Source of all values: a machine-learned model estimating the named method's output, not calculations or measurements. Some random noise has been added.

For a vacancy with three Mg on neighbouring lattice sites in diamond-cubic germanium (Fd-3m, #227) with the gold interstitial attached, the sequential binding energy (energy with which the preformed neutral cluster holds one further neutral interstitial) expected from ML-estimated hybrid DFT (HSE06) is about 3.7 eV.
With the ML-estimated hybrid DFT (HSE06) functional, the association energy (energy released on pairing) for neutral pair from neutral constituents for the (H_i + P_Si) complex in zinc-blende Si0.5Ge0.5 (an ordered alloy) works out to 1.0 eV.
The table lists the ML-estimated hybrid DFT (HSE06) Eb (neutral pair from neutral constituents, positive if bound) for the gold-zirconium pair (Au_i–Zr_i) in diamond-cubic germanium (No. 227) as 1.67 eV.
Estimated cluster binding energy (isolated neutral vacancy and dopants minus the neutral cluster) for the vacancy-dopant cluster AlC2V in Si (silicon) (ML-estimated hybrid DFT (HSE06)): 2.0 eV.
In this work, the pair binding energy for neutral pair from neutral constituents (positive means attraction) for the Ag_{i}–Hf_{Si} pair in diamond cubic silicon (Fd-3m) at the ML-estimated hybrid DFT (HSE06) level is 2.2 eV.
[ML-estimated hybrid DFT (HSE06)] The E_bind (energy released on pairing) for neutral defects for a defect pair of substitutional vanadium and substitutional Be in diamond-cubic Ge is 0.9 eV.
ML-estimated hybrid DFT (HSE06) binding energy (positive if they attract) (between neutral defects) for the complex formed by indium incorporated on the germanium sublattice and interstitial manganese in zinc-blende Si₀.₅Ge₀.₅ (chemically ordered alloy): 1.4 eV.
If ML-estimated hybrid DFT (HSE06) is used for Y replacing Si paired with vanadium replacing Ge in zinc-blende Si$_{0.5}$Ge$_{0.5}$ (alloy in an ordered configuration), the resulting E$_{b}$ (neutral defects, positive = bound) is 3.0 eV.
What does ML-estimated hybrid DFT (HSE06) give for the vacancy-dopant cluster binding energy (amount by which the neutral cluster lies below all its isolated neutral parts) of the dopant-decorated vacancy Ga3AlV in diamond cubic Si (Fd-3m)? about 5.5 eV.
The trapping energy (energy released when the neutral cluster binds one more neutral interstitial) obtained with ML-estimated hybrid DFT (HSE06) for ruthenium at an interstitial site attached to a dopant-vacancy complex of composition In3V in diamond-cubic Ge (Fd-3m) is 2.0 eV.
Going by ML-estimated hybrid DFT (HSE06), the cumulative binding energy for a single BeGa3V defect in elemental silicon (remark: all defects neutral) should be 5.35 eV.
